Output of a DFT surrogate for possibly hypothetical materials (not calculations).

[ML-r²SCAN+rVV10] Ca2Au2Tb in P4/mbm, (111) surface: surface energy = 0.98 J/m2
[ML-r2SCAN] Sr3Mg6Ge2Si3 in P63/m, #176, (10-12) surface plane: surface energy = 0.85 J/m2